Q: What does ML-r²SCAN+rVV10 with HSE06 band edges give for cubic Li3Sb(100) with a tetragonal FePt(001) overlayer (remark: this method failed a lab check)?
A: The n-type SBH is 0.60 eV.

Task: estimate the ML-r²SCAN+rVV10 with HSE06 band edges result for PbFCl-type LaSF(001) with a monoclinic CoGe(100) overlayer (remark: this method failed a lab check).
Answer: n-type SBH -0.04 eV

Task: estimate the ML-r²SCAN+rVV10 with HSE06 band edges result for Fm-3m VH2(111) on P63/mmc MoS2(0001) (remark: this method failed a lab check).
Answer: n-type SBH 0.47 eV

Q: What does ML-r²SCAN+rVV10 with HSE06 band edges give for rhombohedral Bi2Te2Se(0001) with a cubic Mo3Ga(100) overlayer (remark: this method failed a lab check)?
A: The n-type SBH is -0.57 eV.

Task: estimate the ML-r²SCAN+rVV10 with HSE06 band edges result for rhombohedral MnTiO3(0001) with a C15 NdPt2(111) overlayer (remark: this method failed a lab check; 4f levels left out).
Answer: n-type SBH 0.65 eV

Task: estimate the ML-r²SCAN+rVV10 with HSE06 band edges result for Fm-3m PtSn2(111) on C2/c Ta2O5(100) (remark: this method failed a lab check).
Answer: n-type SBH 0.37 eV

Q: What does ML-r²SCAN+rVV10 with HSE06 band edges give for R-3m SrSn2As2(0001) on Fm-3m SrO(100) (remark: this method failed a lab check)?
A: The n-type SBH is 2.98 eV.

Task: estimate the ML-r²SCAN+rVV10 with HSE06 band edges result for I-4 Ti3Ge(110) on P4/nmm ThOTe(001) (remark: this method failed a lab check).
Answer: n-type SBH -0.24 eV

Q: What does ML-r²SCAN+rVV10 with HSE06 band edges give for cubic GaP(110) with a tetragonal TiSb2(112) overlayer (remark: this method failed a lab check)?
A: The n-type SBH is 1.26 eV.

Q: What does ML-r²SCAN+rVV10 with HSE06 band edges give for P-6m2 WC(10-10) on R-3m BaNiF6(11-20) (remark: this method failed a lab check)?
A: The n-type SBH is 0.58 eV.

Q: What does ML-r²SCAN+rVV10 with HSE06 band edges give for tetragonal InGaSb2(100) [zincblende (110)] with a β-W(111) overlayer (remark: this method failed a lab check)?
A: The n-type SBH is -0.02 eV.

Q: What does ML-r²SCAN+rVV10 with HSE06 band edges give for P63/mmc NiSb(0001) on F-43m GaAs(100) (remark: this method failed a lab check)?
A: The n-type SBH is 0.90 eV.

Task: estimate the ML-r²SCAN+rVV10 with HSE06 band edges result for P-3m1 PtSe2(0001) on I-42d ZnSiAs2(100) (remark: this method failed a lab check).
Answer: n-type SBH 1.14 eV

Q: What does ML-r²SCAN+rVV10 with HSE06 band edges give for rock-salt LiF(100) with an orthorhombic RuB2(110) overlayer (remark: this method failed a lab check)?
A: The n-type SBH is 5.58 eV.

Q: What does ML-r²SCAN+rVV10 with HSE06 band edges give for orthorhombic Al4CO4(010) with a hexagonal Co(10-11) overlayer (remark: this method failed a lab check)?
A: The n-type SBH is 2.00 eV.

Q: What does ML-r²SCAN+rVV10 with HSE06 band edges give for cubic Ca3SnO(110) with a hexagonal Ru(10-10) overlayer (remark: this method failed a lab check)?
A: The n-type SBH is 0.62 eV.

Task: estimate the ML-r²SCAN+rVV10 with HSE06 band edges result for monoclinic PbTi3O7(100) with a fcc Pt(111) overlayer (remark: this method failed a lab check).
Answer: n-type SBH 1.57 eV

Q: What does ML-r²SCAN+rVV10 with HSE06 band edges give for orthorhombic InGaN2(100) [wurtzite (11-20)] with a tetragonal MoSi2(001) overlayer (remark: this method failed a lab check)?
A: The n-type SBH is -0.32 eV.

Task: estimate the ML-r²SCAN+rVV10 with HSE06 band edges result for tetragonal CsAgO(110) with an orthorhombic Nb3B4(001) overlayer (remark: this method failed a lab check).
Answer: n-type SBH 0.29 eV

Q: What does ML-r²SCAN+rVV10 with HSE06 band edges give for cubic CdSe(110) with a hexagonal Ru2B3(10-11) overlayer (remark: this method failed a lab check)?
A: The n-type SBH is -0.21 eV.

Q: What does ML-r²SCAN+rVV10 with HSE06 band edges give for cubic Li3Sb(100) with a fcc Au(110) overlayer (remark: this method failed a lab check)?
A: The n-type SBH is 0.99 eV.

Task: estimate the ML-r²SCAN+rVV10 with HSE06 band edges result for emplectite BiCuS2(001) with a rhombohedral B13C2(0001) overlayer (remark: this method failed a lab check).
Answer: n-type SBH 0.14 eV

Task: estimate the ML-r²SCAN+rVV10 with HSE06 band edges result for monoclinic Y2SiO5(10-1) with an orthorhombic Y3Ge5(010) overlayer (remark: this method failed a lab check).
Answer: n-type SBH 1.97 eV

Q: What does ML-r²SCAN+rVV10 with HSE06 band edges give for Fm-3m VN(100) on I222 Ag2BaSnS4(010) (remark: this method failed a lab check)?
A: The n-type SBH is 0.20 eV.